CoCr gate electrode on amorphous ZrO2 by ML-r²SCAN (remark: a learned potential made the glass) => work of separation W_sep without relaxation 2.64 J/m2
InTa gate electrode on amorphous SiO2 by ML-r²SCAN (remark: a learned potential made the glass) => work of separation W_sep without relaxation 0.14 J/m2
NiSc on amorphous Al2O3 with 7 O/nm² between them by ML-r²SCAN (remark: a learned potential made the glass) => work of separation W_sep without relaxation 2.94 J/m2
ReCr gate electrode on amorphous SiO2 by ML-r²SCAN (remark: a learned potential made the glass) => work of separation W_sep without relaxation 1.74 J/m2
crystalline SnIrC2 gate electrode on amorphous ZrO2, interfacial oxygen 2 nm⁻² by ML-r²SCAN (remark: a learned potential made the glass) => work of separation W_sep without relaxation 2.63 J/m2
ZrNi gate electrode on amorphous SiO2 by ML-r²SCAN (remark: a learned potential made the glass) => work of separation W_sep without relaxation 2.23 J/m2
largely disordered LuTi gate electrode on amorphous ZrO2 by ML-r²SCAN (remark: a learned potential made the glass) => work of separation W_sep without relaxation 5.19 J/m2
Re3Cu gate electrode on amorphous SiO2 by ML-r²SCAN (remark: a learned potential made the glass) => work of separation W_sep without relaxation 0.91 J/m2
crystalline Zr3AlN4 gate electrode on amorphous Al2O3 by ML-r²SCAN (remark: a learned potential made the glass) => work of separation W_sep without relaxation 1.90 J/m2
Ru3Bi gate electrode on amorphous ZrO2 by ML-r²SCAN (remark: a learned potential made the glass) => work of separation W_sep without relaxation 0.21 J/m2
Ti3Ca gate electrode on amorphous Al2O3 by ML-r²SCAN (remark: a learned potential made the glass) => work of separation W_sep without relaxation 2.90 J/m2
BeW gate electrode on amorphous ZrO2 by ML-r²SCAN (remark: a learned potential made the glass) => work of separation W_sep without relaxation 3.22 J/m2
PdW gate electrode on amorphous ZrO2, interfacial oxygen 7 nm⁻² by ML-r²SCAN (remark: a learned potential made the glass) => work of separation W_sep without relaxation 2.46 J/m2
largely disordered Hf3Ir gate electrode on amorphous ZrO2 by ML-r²SCAN (remark: a learned potential made the glass) => work of separation W_sep without relaxation 4.67 J/m2
crystalline AlHf gate electrode on amorphous Al2O3, interfacial oxygen 4.5 nm⁻² by ML-r²SCAN (remark: a learned potential made the glass) => work of separation W_sep without relaxation 2.50 J/m2
crystalline Al3CrN4 on amorphous Al2O3 by ML-r²SCAN (remark: a learned potential made the glass) => work of separation W_sep without relaxation 2.00 J/m2
Nb3Lu gate electrode on amorphous HfO2 by ML-r²SCAN (remark: a learned potential made the glass) => work of separation W_sep without relaxation 3.52 J/m2
largely disordered NiTc gate electrode on amorphous HfO2 by ML-r²SCAN (remark: a learned potential made the glass) => work of separation W_sep without relaxation 2.36 J/m2
IrOs gate electrode on amorphous ZrO2 by ML-r²SCAN (remark: a learned potential made the glass) => work of separation W_sep without relaxation 2.26 J/m2
Pd3Co gate electrode on amorphous ZrO2, interfacial oxygen 4.5 nm⁻² by ML-r²SCAN (remark: a learned potential made the glass) => work of separation W_sep without relaxation 2.36 J/m2
Mo3Mg on amorphous ZrO2 by ML-r²SCAN (remark: a learned potential made the glass) => work of separation W_sep without relaxation 2.38 J/m2
Mo3Ti gate electrode on amorphous HfO2, interfacial oxygen 7 nm⁻² by ML-r²SCAN (remark: a learned potential made the glass) => work of separation W_sep without relaxation 3.22 J/m2
crystalline W3AlN4 gate electrode on amorphous HfSiO4 by ML-r²SCAN (remark: a learned potential made the glass) => work of separation W_sep without relaxation 1.29 J/m2
MgZr gate electrode on amorphous HfO2, interfacial oxygen 4.5 nm⁻² by ML-r²SCAN (remark: a learned potential made the glass) => work of separation W_sep without relaxation 3.27 J/m2